A fitted model's guesses for real and hypothetical materials (not first-principles results):

With ML-DFT-r2SCAN, we obtain for the palladium zinc antimonide Pd6ZnSb2 [P-62m, No. 189] an interband imaginary permittivity ε″ at 0.75 eV of 38.

Calculations on RhNbFe [I4mm] with ML-DFT-r2SCAN yield an interband imaginary permittivity ε″ at 0.75 eV of 53.

With ML-r2SCAN+rVV10, we obtain for Pd1 S4 Se2 Ti2 [C2/m, No. 12] an interband imaginary permittivity ε″ at 0.75 eV of 8.

Calculations on the calcium scandium cobalt germanide CaSc9CoGe6 [I4mm, No. 107] with ML-DFT-r2SCAN yield an interband imaginary permittivity ε″ at 0.75 eV of 25.

With ML-DFT-r2SCAN, we obtain for ZrBa6Zn5 [Cmmm] an interband imaginary permittivity ε″ at 0.75 eV of 48.

With ML-DFT-r2SCAN, we obtain for Ag7 Nb1 Ni2 Pt7 Ru14 [P4/mmm, No. 123] an interband imaginary permittivity ε″ at 0.75 eV of 109.

Calculations on Ni2 Pd2 Pt4 Si13 Ta2 [I-4m2, No. 119] with ML-DFT-r2SCAN yield an interband imaginary permittivity ε″ at 0.75 eV of 29.

Calculations on the hafnium manganese germanide Hf6MnGe2 [P-62m, No. 189] with ML-DFT-r2SCAN yield an interband imaginary permittivity ε″ at 0.75 eV of 44.

Calculations on YMgMnV intermetallic [Pmmm, No. 47] with ML-DFT-r2SCAN yield an interband imaginary permittivity ε″ at 0.75 eV of 29.

Calculations on IrRu3Sn4 intermetallic [Pm, No. 6] with ML-DFT-r2SCAN yield an interband imaginary permittivity ε″ at 0.75 eV of 27.

With ML-DFT-r2SCAN, we obtain for Nb6 Sn1 Ta6 Ti2 W1 [Pm, No. 6] an interband imaginary permittivity ε″ at 0.75 eV of 74.

Calculations on Ba2PdSb2 [C2/m] with ML-r2SCAN+rVV10 yield an interband imaginary permittivity ε″ at 0.75 eV of 9.

Calculations on Ba3Pd2Al9 intermetallic [Immm, No. 71] with ML-DFT-r2SCAN yield an interband imaginary permittivity ε″ at 0.75 eV of 37.

With ML-DFT-r2SCAN, we obtain for the barium gold telluride BaAu3Te [I4mm, No. 107] an interband imaginary permittivity ε″ at 0.75 eV of 8.

With ML-DFT-r2SCAN, we obtain for As4 Br1 Mn1 Sc8 Se5 [R-3m, No. 166] an interband imaginary permittivity ε″ at 0.75 eV of 11.

Calculations on Y4Mo3Ru2 intermetallic [P2/m, No. 10] with ML-DFT-r2SCAN yield an interband imaginary permittivity ε″ at 0.75 eV of 45.